A Zr_Y center in 4M-yttrium selenide fluoride was studied in ML-HSE (remark: further charges may be stable), where its (1+/0) level relative to the valence band maximum equals 2.2 eV.
A Li_Ga center in Ga2ZnGeN4 [I-42m, No. 121] was studied in ML-r2SCAN with HSE06 band edges (remark: further charges may be stable), where its (1+/0) level relative to the valence band maximum equals 0.3 eV.